Task: estimate the ML-DFT-r2SCAN result for BiF$_{7}$Ti (P2$_{1}$).
Answer: effective hole mass 1.59 m0

Task: estimate the ML-DFT-r2SCAN result for MnScSe$_{3}$ (R-3).
Answer: predicted band gap E$_{g}$ 0.00 eV

Q: What does ML-DFT-r2SCAN give for Th5GeTe4 (C2/m)?
A: The modulus of elasticity in shear is 29.9 GPa.

Q: What does ML-r2SCAN+rVV10 give for F$_{6}$Fe$_{7}$IrO$_{10}$ (P-1)?
A: The average electron effective mass is 4.0 m0.

Task: estimate the ML-DFT-r2SCAN result for Ga$_{4}$N$_{12}$P$_{6}$S (Cm) (remark: without LO-TO splitting).
Answer: highest optical phonon frequency at Γ 1217 cm-1

Q: What does ML-r2SCAN+rVV10 give for the Rh (111)/1L-BiOBr junction?
A: The unrelaxed work of separation W$_{sep}$ is 0.60 J/m2.

Task: estimate the ML-r2SCAN with HSE06's shift result for amorphous Ge54Sn18Se28 (remark: a learned potential made the glass; this method failed a lab check).
Answer: predicted Tauc optical gap 0.40 eV

Q: What does ML-DFT-r2SCAN give for amorphous Zn65In29Ga6 oxide (remark: a learned potential made the glass)?
A: The static relative permittivity is 13.7.

Task: estimate the ML-r2SCAN+rVV10 result for PaSr (P63/mcm).
Answer: predicted band gap E$_{g}$ 0.00 eV

Q: What does ML-r2SCAN on a learned potential's paths give for Cs migration by the vacancy mechanism in CsUO2(NO3)3 (C2/c) (charge: 1, path: the easiest)?
A: The migration energy is 1.02 eV.

Q: What does an ML model of a dielectric-dependent hybrid + SOC give for a LaGaO$_{3}$/BaTiO$_{3}$ heterostructure grown on LaScO$_{3}$(001) (remark: this method failed a lab check)?
A: The electron barrier from the first layer into the second layer is -1.90 eV.

Task: estimate the ML-r2SCAN+rVV10 result for the In (001)/1L-MoTe$_{2}$ junction.
Answer: unrelaxed work of separation W$_{sep}$ 0.41 J/m2